README: all listed values are machine-learned estimates of what the stated method would give and should not be cited as calculations or measurements. Some random noise has been added.

[estimated r²SCAN] The best-site segregation energy (interface minus semiconductor interior) for the P_Si substitutional defect at the interface of calcium monosilicide (CrB type) on silicon (110) (remark: an idealized interface) is -0.86 eV.
Property: bulk-to-interface segregation energy; system: the gadolinium monosilicide/germanium (110) heterointerface hosting substitutional Ga (remark: an idealized interface); estimated r²SCAN value: about -0.5 eV.
The estimated r²SCAN result for the segregation energy (best interface site versus semiconductor bulk, negative values favour pile-up) of an extra Nb atom between lattice sites at the interface that SiGe (100) forms with CaGe (remark: an idealized interface) is -0.47 eV.
In the case of C on a host lattice site at the interface between silver and silicon (110) (remark: an idealized interface), the dopant segregation energy (best interface site relative to the semiconductor interior, negative if the interface is preferred) from estimated r²SCAN is -0.8 eV.
We consider an interface between Ti5Sn3 and silicon (111) containing an interstitial Mo atom (remark: an idealized interface), for which the estimated r²SCAN solute segregation energy (energy with the dopant at its preferred interface site less that with it in the semiconductor) is -3.3 eV.
For the segregation energy per atom (most stable interface position minus a position inside the semiconductor) of the lanthanum dicarbide (relaxed from COD 4124622)/silicon (100) heterointerface hosting an interstitial Al atom (remark: an idealized interface), estimated r²SCAN yields about -1.8 eV.
The predicted segregation energy (best interface site versus semiconductor bulk, negative values favour pile-up) for Zn occupying one Si site in the interfacial region of sodium (bcc)/SiGe (110) (remark: an idealized interface), using estimated r²SCAN, is about -0.92 eV.
Evaluating the segregation energy for an interface between Hf5Ge3 and germanium (111) containing one C atom in place of a host Ge atom (remark: an idealized interface) with estimated r²SCAN gives about -2.1 eV.
In estimated r²SCAN, the energy of segregation (dopant at the optimal interface site minus dopant in the semiconductor) associated with the YIn3 (relaxed from COD 1539399)/silicon (100) interface with the In-on-Si substitution (remark: an idealized interface) is -2.0 eV.
Question: For the YGe/germanium (100) heterointerface hosting interstitial Hf (remark: an idealized interface), what is the bulk-to-interface segregation energy in estimated r²SCAN? Answer: about -2.4 eV.
Using estimated r²SCAN, we find that the best-site segregation energy for a single H interstitial at the boundary between silicon (110) and a film of gold (remark: an idealized interface) is -0.60 eV.
With exchange and correlation described by estimated r²SCAN, the segregation energy (energy change on moving the dopant from inside the semiconductor to its most stable interface site) for the tantalum diboride/SiGe (110) interface with N occupying one Si site (remark: an idealized interface) is -2.8 eV.
The estimated r²SCAN functional places the interfacial segregation energy for one Ru atom in an interstitial position at the junction of iridium and silicon (100) (remark: an idealized interface) at about -2.4 eV.
With estimated r²SCAN, the interface segregation energy (lowest-energy interface site minus semiconductor bulk site) for As substituting for Ge in the interfacial region of tantalum/germanium (100) (remark: an idealized interface) is -1.3 eV.
